{"formula": "MgFe4Al", "sg": "Pmma", "case": "(001) surface", "xc": "ML-r2SCAN", "surface energy per unit area [J/m2]": 1.35}
{"formula": "Fe4N3", "sg": "R-3m", "xc": "ML-r2SCAN", "formation energy from the elements [eV/atom]": -0.02}
{"formula": "triclinic ZnAsSiO5", "sg": "P-1, no. 2", "xc": "ML-r²SCAN+U", "remark": "without LO-TO splitting", "highest Γ-point phonon frequency [cm⁻¹]": 1052}
{"formula": "tetragonal Hg2Hf6As3P5", "sg": "I4/m, no. 87", "xc": "ML-r2SCAN", "K0 [GPa]": 94}